Surrogate-model predictions

We ran ML-estimated r2SCAN+rVV10 on Fm-3m RbI(110) on Fd-3m Lu2Ti2O7(110) and found that its ideal work of separation is 0.45 J/m².
When hexagonal C (0001)/C15 ScNi₂ (111) is calculated with ML-estimated r2SCAN+rVV10, the ideal work of separation is 1.23 J/m².